Estimates, from a fitted model

Columns: ML-estimated volume modulus [GPa]; ML-estimated fusion temperature [K]; ML-estimated thermal conductivity [W/(cm K)]
MnCoB2F10 | 35 700 0.0190
Ar0.9Fe0.1 | 5.2 180 0.0235
TlBi2Zn4 | 42 610 0.055
Sr0.92Ba0.08 | 12 970 0.140
BeCd2Se3 | 63 1400 0.0221
Rh2Ru2S7 (Fd-3m, cubic) | 150 1500 0.064
Sr2Mn3Al8H34 | 35 740 0.0271
BaMnSbH (P4/nmm) | 35 1200 0.0301